Machine-learning estimates, not calculations

Compound & Method & Remark & Work of separation [J/m²] \\
\hline
Hf3Te2(001)/TaB(111) & ML-estimated r2SCAN+rVV10 & - & 1.11 \\
Li(100)/Co2MnAl(111) & ML-estimated r2SCAN+rVV10 & - & 2.57 \\
Hf(10-11)/TlAgTe(101) & ML-estimated r2SCAN+rVV10 & this method failed a lab check: work of separation & 2.1 \\
Co2FeAl(110)/TaRu(111) & ML-estimated r2SCAN+rVV10 & - & 4.41 \\